{"compound": "Y₄Hf₂SiB₂O₁₅", "space_group": "P1̄, triclinic", "method": "ML-DFT (r2SCAN)", "effective mass of a hole (m*h) [m_0]": 6.8}
{"compound": "Mg₄GeS₅", "space_group": "Pm, monoclinic", "system": "(111̄) surface", "method": "ML-r2SCAN+rVV10", "E_vac − E_VBM [eV]": 5.31}
{"compound": "MAX-phase Zr₂InN(0001) on a rock-salt KF(100) substrate", "method": "ML-r2SCAN+rVV10", "remark": "this method failed a lab check", "interfacial work of separation [J m-2]": 0.45}
{"compound": "TiPtGe", "space_group": "F-43m", "system": "V on Ge's site, in the growth that favours it most", "method": "ML-r2SCAN with HSE06 band edges", "remark": "further charges may be stable", "formation energy (EF = Eg/2) [eV]": 1.49}
{"compound": "Al₀.₈₁₂₅Ga₀.₁₈₇₅As₀.₄₃₇₅P₀.₅₆₂₅/AlGaAs (Al content 37.5%) interface on AlAs(001)", "method": "ML-HSE06 + SOC", "remark": "this method failed a lab check", "CBO (Al₀.₃₇₅Ga₀.₆₂₅As − Al₀.₈₁₂₅Ga₀.₁₈₇₅As₀.₄₃₇₅P₀.₅₆₂₅) [eV]": 0.36}
{"compound": "a-Ta-Si-Al-O (cation ratio Ta:Si:Al = 82:14:4)", "method": "ML-r2SCAN+rVV10", "remark": "a learned potential made the glass", "formation energy relative to the pure elements [eV/atom]": -3.02}
{"compound": "CuMgP₄O₁₂", "space_group": "C2/c, monoclinic", "system": "(221) surface, from the bulk band edges", "method": "ML-DFT (r2SCAN)", "E_vac − E_VBM [eV]": 8.10}
{"compound": "Rh₂TiBa", "space_group": "I4/mmm, tetragonal", "system": "(101) surface", "method": "ML-DFT (r2SCAN)", "E_vac − EF [eV]": 2.36}
{"compound": "Ti₄PdSi", "space_group": "P4/mcc, tetragonal", "system": "(112) surface", "method": "ML-DFT (r2SCAN)", "surface energy per unit area [J m-2]": 2.11}
{"compound": "interface between Sr(001) and KCl(001)", "method": "ML-r2SCAN+rVV10 with HSE06 band edges", "Ec − EF at the interface [eV]": 0.87}
{"compound": "NbAu₂ on top of InGaAs₂(001)", "method": "ML-DFT (r2SCAN)", "interface energy E_int [J m-2]": 1.00}
{"compound": "Tl₂NiF₆", "space_group": "F4̄3m, cubic", "system": "S incorporated on the F sublattice", "method": "ML-r2SCAN with HSE06 band edges", "remark": "further charges may be stable", "trap level Et − Ev (0/-) [eV]": 1.88}
{"compound": "Zr₂Ir₃Ge", "space_group": "P6₃/mmc, hexagonal", "method": "ML-DFT (r2SCAN)", "enthalpy of formation [eV/atom]": -0.87}
{"compound": "a-Al₀.₈Lu₀.₂O₁.₅–GaSb interface", "method": "ML-r2SCAN with hybrid band edges", "remark": "a learned potential made the glass; this method failed a lab check", "CBO (Al₀.₈Lu₀.₂O₁.₅ − GaSb) [eV]": 2.36}
{"compound": "Zr₅Si₃ on top of 3C-SiC(110)", "method": "ML-DFT (r2SCAN)", "interface energy E_int [J m-2]": 2.10}
{"compound": "a-Al₂O₃–largely disordered Zr₃Pt interface", "method": "ML-DFT (r2SCAN)", "remark": "a learned potential made the glass", "work of separation W_sep without relaxation [J m-2]": 3.88}
{"compound": "SrY₂Cu₂O₆", "space_group": "P312, trigonal", "method": "ML-r2SCAN+U", "predicted band gap [eV]": 1.69}
{"compound": "HgCdTeSe", "space_group": "R3m, rhombohedral", "system": "Li incorporated on the Cd sublattice", "method": "ML-hybrid DFT (HSE06)", "remark": "further charges may be stable", "trap level Et − Ev (0/-) [eV]": 0.02}
{"compound": "Sr₂ScPt₄Sn₃", "space_group": "P4̄m2, tetragonal", "method": "ML-DFT (r2SCAN)", "ωp [eV]": 3.44}
{"compound": "amorphous As36Te55Si9", "method": "an ML model of a learned potential", "density ρ [g/cc]": 5.07}
{"compound": "a-As-S-Ga-Sb (40 at.% S, 12 at.% Ga and 5 at.% Sb, balance As)", "method": "ML-r2SCAN+D3", "remark": "a learned potential made the glass", "predicted electronic gap not counting tail states [eV]": 1.53}
{"compound": "Sr₂ZnTeO₆", "space_group": "Fm3̄m, cubic", "method": "ML-r2SCAN+rVV10", "predicted band gap [eV]": 1.99}
{"compound": "Nb₄Zn", "space_group": "C2/m, monoclinic", "method": "ML-DFT (r2SCAN)", "predicted band gap [eV]": 0.00}
{"compound": "NiMoO₄", "space_group": "P1̄, triclinic", "method": "ML-r2SCAN, with HSE06's ε∞", "static dielectric constant κ": 10.4}
{"compound": "CaPdCu₂", "space_group": "Cmcm, orthorhombic", "system": "(100) surface", "method": "ML-DFT (r2SCAN)", "E_vac − EF [eV]": 3.47}
{"compound": "BL Mo₂TeI₂", "method": "ML-r2SCAN+rVV10", "remark": "this method failed a lab check", "work of adhesion [J m-2]": 0.275}
{"compound": "RbErMgCl₆", "space_group": "P312, trigonal", "method": "ML-r2SCAN+rVV10", "electron band mass [m_0]": 2.65}
{"compound": "Zn₀.₆₈₇₅Mg₀.₃₁₂₅Se₀.₀₆₂₅Te₀.₉₃₇₅/In₀.₃₁₂₅Ga₀.₆₈₇₅As₀.₁₈₇₅Sb₀.₈₁₂₅ interface on InSb(110)", "method": "ML-HSE06 + SOC", "remark": "this method failed a lab check", "VBO (Zn₀.₆₈₇₅Mg₀.₃₁₂₅Se₀.₀₆₂₅Te₀.₉₃₇₅ − In₀.₃₁₂₅Ga₀.₆₈₇₅As₀.₁₈₇₅Sb₀.₈₁₂₅) [eV]": -0.89}
{"compound": "cubic CaO(100)/orthorhombic InGaN₂(100) [wurtzite (11-20)] interface", "method": "ML-r2SCAN+rVV10 with HSE06 band edges", "VBO (CaO − InGaN₂) [eV]": -1.64}
{"compound": "Mg₅Ga₂ on top of 4H-SiC(0001)", "method": "ML-r2SCAN with HSE06 band edges", "remark": "this method failed a lab check", "Ec − EF at the interface [eV]": 1.12}
{"compound": "AlAsSb (Sb content 81.25%)/InAsP (P content 87.5%) interface on InAs(001)", "method": "ML-HSE06 + SOC", "remark": "this method failed a lab check", "VBO (AlAs₀.₁₈₇₅Sb₀.₈₁₂₅ − InAs₀.₁₂₅P₀.₈₇₅) [eV]": 0.33}
{"compound": "Ag2CdSiS4", "space_group": "I-42m", "system": "interstitial S, in the growth that favours it most", "method": "ML-r2SCAN+rVV10 with HSE06 band edges", "remark": "further charges may be stable", "formation energy (EF = Eg/2) [eV]": 1.49}